A fitted model's guesses for materials that may not exist

| Formula | Theory | Remark | Elastic modulus [GPa] |
|---|---|---|---|
| glassy Ta0.67Sr0.21Zr0.12O2.12 | ML-r2SCAN+rVV10 | a learned potential made the glass | 85 |